Surrogate-model predictions

film of Fm-3m Au(110) on Cmcm CaAg(010) | estimated r2SCAN+rVV10 | work of separation per unit area: 2.7 J m-2
TiO2(001) (brookite type)–Au(001) interface | estimated r2SCAN+rVV10 (remark: this method failed a lab check: a work of adhesion's change between two substrates) | interface separation energy: 0.65 J m-2